# Surrogate-model predictions for real and hypothetical materials (not first-principles results)

ML-r²SCAN+rVV10 run on BaZnSe2 in I-42d, neutral Ba vacancy, Ba-rich finished: energy of formation = 6.23 eV
ML-HSE06 run on CaAl₂Se₂(SeH)₄ in C2/c finished: predicted E_gap = 3.64 eV
ML-HSE06+SOC run on Al₀.₀₆₂₅Ga₀.₉₃₇₅As₀.₃₁₂₅P₀.₆₈₇₅/GaAs₀.₇₅P₀.₂₅ heterostructure, strained to AlAs₀.₇₁Sb₀.₂₉ (110) (remark: this method failed a lab check) finished: conduction band offset of GaAs₀.₇₅P₀.₂₅ with respect to Al₀.₀₆₂₅Ga₀.₉₃₇₅As₀.₃₁₂₅P₀.₆₈₇₅ = -0.14 eV
ML-r2SCAN run on amorphous As43Ti31Ta15La11 oxide (remark: a learned potential made the glass) finished: DC dielectric constant = 16.2
ML-HSE06 run on CuZn(CO3)I2 in P63/m, N on O's site (remark: further charges may be stable) finished: (0/-) acceptor level above the valence band = 0.79 eV
ML-HSE06+SOC run on germanium/Si₀.₇₈₁₂₅Ge₀.₂₁₈₇₅ heterostructure, strained to InAs (001) (remark: this method failed a lab check) finished: conduction band offset of Si₀.₇₈₁₂₅Ge₀.₂₁₈₇₅ with respect to Ge = -0.20 eV
ML-r2SCAN run on Ca₂₁In₈Pb₇ in Fm-3m finished: K0 = 34.1 GPa
ML-r2SCAN run on largely disordered Y3La on amorphous SiO2 (remark: a learned potential made the glass) finished: work per unit area to separate the interface without relaxation = 3.97 J/m^2
ML-r2SCAN run on RbLa₂Ta₂In₂N₃ in R-3m finished: K0 = 74 GPa
ML-HSE06 run on Ti₄V₃SbO₁₈ in P1, (001) surface, from the bulk band edges finished: ionization potential (IP) = 9.10 eV
ML-r2SCAN run on scandium monosilicide on top of cadmium sulfide (000-1) finished: interfacial energy per unit area (γ_int) = -1.54 J/m^2
ML-r²SCAN with HSE06 band edges run on Pd2Si on ZnSe(110) (remark: this method failed a lab check) finished: electron injection barrier = 1.10 eV
ML-r2SCAN run on CaMn/a-ZrO₂ gate stack, with 7 interfacial O atoms per nm² (remark: a learned potential made the glass) finished: work per unit area to separate the interface without relaxation = 3.20 J/m^2
ML-r2SCAN run on Cu₂CdSiTe₂Se₂ in C2 finished: high-frequency dielectric constant ε∞ = 9.9
an ML model of a dielectric-dependent hybrid+SOC run on β-AlIn0.25Ga0.75O3/β-Al0.25In0.25Ga1.5O3 on β-Al0.5Ga1.5O3(001) (remark: this method failed a lab check) finished: valence band offset of β-AlIn₀.₂₅Ga₀.₇₅O₃ with respect to β-Al₀.₂₅In₀.₂₅Ga₁.₅O₃ = -0.15 eV
ML-r2SCAN run on Hf₁₅NiGe₁₆ in Cm finished: heat of formation = -0.61 eV atom⁻¹